Machine-learning estimates, not calculations

{"formula": "Imma Zn2SnO4(010) [spinel (110)] on R-3m GaGeTe(0001)", "xc": "ML-r2SCAN+rVV10", "work of separation (WoS) [J m⁻²]": 0.44}
{"formula": "interface between Mo(110) and Si-ended La2SiO5(010)", "xc": "ML-r2SCAN+rVV10", "remark": "this method failed a lab check: a work of adhesion's change between two substrates", "interfacial cleavage energy [J m⁻²]": 1.35}
{"formula": "TeO3(0001) (R-3c) deposited on FeP2(010) (Pnnm)", "xc": "ML-r2SCAN+rVV10", "work of separation (WoS) [J m⁻²]": 3.96}
{"formula": "Im-3m W(100) on I-42m Cu2CdSnS4(103)", "xc": "ML-r2SCAN+rVV10", "remark": "this method failed a lab check: work of separation", "work of separation (WoS) [J m⁻²]": 3.29}
{"formula": "LaCd(110) (Pm-3m) deposited on SrZnO2(001) (Pnma)", "xc": "ML-r2SCAN+rVV10", "remark": "this method failed a lab check: work of separation", "work of separation (WoS) [J m⁻²]": 1.63}
{"formula": "Pm-3m NbO(100) on Pmna PdP2O6(010)", "xc": "ML-r2SCAN+rVV10", "remark": "this method failed a lab check: work of separation", "work of separation (WoS) [J m⁻²]": 1.92}
{"formula": "BaAg2(112) (Imma) deposited on NdZn(110) (Pm-3m)", "xc": "ML-r2SCAN+rVV10", "work of separation (WoS) [J m⁻²]": 1.54}
{"formula": "HfSi2(001) (Cmcm) deposited on BiVO4(010) (Pbcn)", "xc": "ML-r2SCAN+rVV10", "remark": "this method failed a lab check: work of separation", "work of separation (WoS) [J m⁻²]": 1.43}